Crystal  Space group  Case  Theory  Result
Ag2TlS2  #139  -  ML-r²SCAN  bulk resistivity at room temperature 50 uOhm cm
Be2Co3Sr  #191  (11-20) face  ML-r²SCAN  work function φ 3.12 eV
In2Y4AuAg2Na3O12  #12  -  ML-r²SCAN  K_0 104 GPa
PtMgO3  #160  neutral vacant magnesium site, Mg-rich conditions  ML-r²SCAN  formation energy E_f 7.33 eV